Learned estimates of DFT results for materials that may not exist (not calculations).

Within ML-r²SCAN, Sc6Al19CoNi2(100) surface [C2/m, no. 12] is found to have a specific surface energy of 1.5 J/m2.

Within ML-r2SCAN+rVV10, AgLiGa2Te4(01-1) surface [P-1, no. 2] is found to have a specific surface energy of 0.4 J/m2.